ML-r²SCAN predicts that Tc₅Co₄Mn in Pmmm, No. 47 has a width of the energy range where the principal components of Re ε differ in sign of 0.000 eV.

ML-r²SCAN predicts that NbV3As in C2/m has a width of the energy range where the principal components of Re ε differ in sign of 0.000 eV.

ML-r²SCAN gives CuCoZr₄P₂ in Pm, No. 6 a width of the energy range where the principal components of Re ε differ in sign of 0.000 eV.

ML-r²SCAN gives FeMn₃Ti₃YC₆ in R3̄, No. 148 a width of the energy range where the principal components of Re ε differ in sign of 0.000 eV.

ML-r²SCAN predicts that ZnInCu₂Y in I4mm, No. 107 has a width of the energy range where the principal components of Re ε differ in sign of 0.000 eV.

ML-r²SCAN predicts that BiCo₁₂In₃ in P4/mmm, No. 123 has a width of the energy range where the principal components of Re ε differ in sign of 0.000 eV.

ML-r²SCAN predicts that SrLa2Si6 in P6/mmm has a width of the energy range where the principal components of Re ε differ in sign of 0.000 eV.

ML-r²SCAN predicts that Ca2Cu4SiP3 in P-31m has a width of the energy range where the principal components of Re ε differ in sign of 0.071 eV.

ML-r²SCAN predicts that InNi2Sn3 in I4/mmm has a width of the energy range where the principal components of Re ε differ in sign of 0.000 eV.

ML-r²SCAN gives AgMgGe in Pnma, No. 62 a width of the energy range where the principal components of Re ε differ in sign of 0.000 eV.

ML-r2SCAN+rVV10 gives AlTiAs₂ in Pnnm, No. 58 a width of the energy range where the principal components of Re ε differ in sign of 0.000 eV.

ML-r²SCAN predicts that InAu₃Ba₄ in Pmmm, No. 47 has a width of the energy range where the principal components of Re ε differ in sign of 0.000 eV.

ML-r²SCAN gives ZnCuFeNb in I4̄m2, No. 119 a width of the energy range where the principal components of Re ε differ in sign of 0.000 eV.

ML-r²SCAN predicts that PdThV₂O in Cm, No. 8 has a width of the energy range where the principal components of Re ε differ in sign of 0.000 eV.

ML-r2SCAN+rVV10 gives Ba3Cu2Cd4 in C2/m a width of the energy range where the principal components of Re ε differ in sign of 0.000 eV.

ML-r²SCAN predicts that Zn₄Ga₂As₈P₄Ir₃ in C2/m, No. 12 has a width of the energy range where the principal components of Re ε differ in sign of 0.005 eV.